* amorphous As66Ta34 oxide: an ML model of a learned potential density (d) 4.77 g cm⁻³
* Y<sub>4</sub>Co<sub>3</sub>Zn in Pmm2, No. 25, Y–Co exchange defect, charge: 0: ML-DFT (r2SCAN) E<sub>f</sub> (close antisite pair) 2.11 eV
* Sb<sub>0.11</sub>Te<sub>0.14</sub>Se<sub>0.75</sub> glass: ML-hybrid DFT (HSE06) (remark: a learned potential made the glass) predicted electronic band gap ignoring tail states 1.56 eV
* ZnAlSbS in R3m, Fe on Al's site: ML-r2SCAN+rVV10 with HSE06 band edges (remark: further charges may be stable) E(0/+) - E<sub>VBM</sub> 0.08 eV